Compound; Space group; Case; Functional; E_vac − EF [eV]
orthorhombic Mn₂Al₂SiB₆; Cmmm; (021) surface; ML-PBEsol; 4.7